Compound; Space group; Theory; Plasma frequency [eV]
Sc4FeNi2Au; R-3m; ML-r²SCAN; 4.04
SmRu2Si2; P4/nmm; ML-r²SCAN; 4.06
CaLaRu6B4; Pmmm; ML-r²SCAN; 4.02
KCu4Se3; P4/mmm; ML-r²SCAN; 2.14
SrCa3ZnGa12Ru3; Fmmm; ML-r²SCAN; 3.01
WZnCoAu; Pmmm; ML-r²SCAN; 4.26
Ca2SbTe8Pd7; P21/m; ML-r²SCAN; 2.45
CsSn7Se12S2; P-3; ML-r2SCAN+rVV10; 1.46